| crystal | theory | remark | work of separation (WoS) [J m-2] |
|---|---|---|---|
| Ag2BaSnSe4(100) on rhombohedral LaAlO3(10-14), fit 2 | ML-r²SCAN+rVV10 | this method failed a lab check | 0.7 |
| rhombohedral GeTe(11-20) on PbSe(111) | ML-r²SCAN+rVV10 | this method failed a lab check | 0.4 |
| Nb3Ge(100) on AlB2-type YSi2(10-11) | ML-r²SCAN+rVV10 | this method failed a lab check | 3.0 |
| P63/mmc NiAs(10-10) on Pm-3n V3Sn(100) | ML-r²SCAN+rVV10 | this method failed a lab check | 2.9 |
| PtSb(10-10) on V2S3(10-1) [P21/m] | ML-r²SCAN+rVV10 | this method failed a lab check | 0.5 |
| cubic CdSe(110) on Gd3BiO3(20-1) | ML-r²SCAN+rVV10 | this method failed a lab check | 1.0 |
| Pnma ZrGe(001) on C2/m Ga2O3(100) | ML-r²SCAN+rVV10 | this method failed a lab check | 1.1 |
| YNi2(100) on CdP2(100) | ML-r²SCAN+rVV10 | this method failed a lab check | 2.3 |